README: all listed values are machine-learned estimates of what the stated method would give and should not be cited as calculations or measurements. Some random noise has been added.

Turning to the Cr_i defect in the interfacial region of Cd/Si(110) (remark: an idealized interface), the surrogate r2SCAN interface segregation energy (referenced to the dopant inside the semiconductor, negative if the best interface site attracts it) amounts to -0.52 eV.
Property: segregation energy per atom (most stable interface position minus a position inside the semiconductor); system: an extra Ta atom between lattice sites where TaMoN meets Si(001) (remark: an idealized interface); surrogate r2SCAN value: about -3.3 eV.
As for Bi occupying one Ge site placed at the ZrGe-on-Ge(110) interface (remark: an idealized interface), the segregation energy (dopant energy at the best interface site minus that inside the semiconductor) with surrogate r2SCAN comes out at -1.3 eV.
The table lists the surrogate r2SCAN interfacial segregation energy (energy at the preferred interface site, taking the semiconductor interior as zero) for amorphous Tm0.9Zn0.1O1.45 on Ge(001) with substitutional Zn at the interface (remark: an idealized interface; a learned potential made the glass) as 0.3 eV.
System: a single Sc interstitial at the interface that Si(001) forms with TiAl2 (remark: an idealized interface); functional: surrogate r2SCAN; segregation energy: about -2.14 eV.
The entry for one Mg atom in place of a host Si atom at an interface site in the Ca/Si(001) stack (remark: an idealized interface) records the surrogate r2SCAN interfacial dopant segregation energy as -2.42 eV.
Based on surrogate r2SCAN, the interfacial segregation energy (energy at the preferred interface site, taking the semiconductor interior as zero) for an extra Ag atom between lattice sites at the interface of Ge(001) with an overlayer of YSb (rock salt) (remark: an idealized interface) is estimated at about -1.84 eV.
Question: For the ScGe (CrB type)/Si(001) interface with an extra Ni atom between lattice sites (remark: an idealized interface), what is the solute segregation energy (energy with the dopant at its preferred interface site less that with it in the semiconductor) in surrogate r2SCAN? Answer: -1.2 eV.
Note that the surrogate r2SCAN segregation energy (dopant energy at the best interface site minus that inside the semiconductor) for a single Se atom replacing Si at an interface site in the LaRh3/Si(111) stack (remark: an idealized interface) is about -2.2 eV.
For the segregation energy per dopant atom of a single Al interstitial at the Re2P/Si(001) interface (remark: an idealized interface), surrogate r2SCAN yields -2.6 eV.
